Estimates for ideal, clean interfaces

Calculations on orthorhombic Ag₃Sn(100) on a trigonal titanium diselenide (0001) substrate with ML-estimated r2SCAN+rVV10 yield a work of separation of 0.75 J/m². Calculations on hexagonal NdGa₂(0001) on a cubic MgAu(110) substrate with ML-estimated r2SCAN+rVV10 yield a work of separation of 2.01 J/m². With ML-estimated r2SCAN+rVV10, we obtain for lanthanum oxychloride (001) covered by silver(001) (remark: this method failed a lab check: a work of adhesion's change between two substrates) a work of separation of 0.46 J/m². With ML-estimated r2SCAN+rVV10, we obtain for orthorhombic iron carbide (010) on a cubic aluminum arsenide (110) substrate (remark: this method failed a lab check: work of separation) a work of separation of 2.16 J/m². Calculations on Rh(001) on CoSi2(111) (fluorite structure) with ML-estimated r2SCAN+rVV10 (remark: this method has passed no lab check, and failed one on pairs that react) yield a work of separation of 4.86 J/m². Calculations on tetragonal dihafnium silicide (001) on an orthorhombic strontium zinc oxide (101) substrate with ML-estimated r2SCAN+rVV10 (remark: this method failed a lab check: work of separation) yield a work of separation of 2.42 J/m². Calculations on Fm-3m NdSe(100) on I4/mmm Ca4Sb2O(001) with ML-estimated r2SCAN+rVV10 (remark: this method failed a lab check: work of separation) yield a work of separation of 0.59 J/m². Calculations on orthorhombic Ru₂Si(010) on a tetragonal rubidium tetrafluoroaluminate (001) substrate with ML-estimated r2SCAN+rVV10 (remark: this method failed a lab check: work of separation) yield a work of separation of 0.21 J/m². Calculations on P6/mmm TaB2(0001) on Pmmn Ag3Sn(100) with ML-estimated r2SCAN+rVV10 yield a work of separation of 3.47 J/m². Calculations on orthorhombic BaPd(010) on a tetragonal CdZnTe₂(100) [zincblende (110)] substrate with ML-estimated r2SCAN+rVV10 (remark: this method failed a lab check: work of separation) yield a work of separation of 0.86 J/m². Calculations on hexagonal LaZn₅(0001) on a cubic silicon(100) substrate with ML-estimated r2SCAN+rVV10 (remark: this method failed a lab check: work of separation) yield a work of separation of 2.26 J/m². Calculations on monoclinic tantalum triselenide (001) on a cubic LaPd₃(110) substrate with ML-estimated r2SCAN+rVV10 yield a work of separation of 1.8 J/m². Calculations on hexagonal cadmium(101̄0) on a monoclinic Nb₂Se(001) substrate with ML-estimated r2SCAN+rVV10 yield a work of separation of 0.96 J/m². With ML-estimated r2SCAN+rVV10, we obtain for fcc rhodium(110) on a tetragonal Hf₃Si₂(100) substrate a work of separation of 5.72 J/m². With ML-estimated r2SCAN+rVV10, we obtain for cubic Laves phase ZrW₂(110) on a tetragonal barium tritelluride (001) substrate (remark: this method failed a lab check: work of separation) a work of separation of 2.66 J/m². With ML-estimated r2SCAN+rVV10, we obtain for cubic V₃Ge(100) on a bcc niobium(110) substrate a work of separation of 4.51 J/m².